Predictions of a model fitted to DFT for possibly hypothetical materials (not first-principles results).

crystal, space group, method, shear modulus [GPa]
cubic Al3Ca3Ga2, P-43m, ML-DFT-r2SCAN, 33.9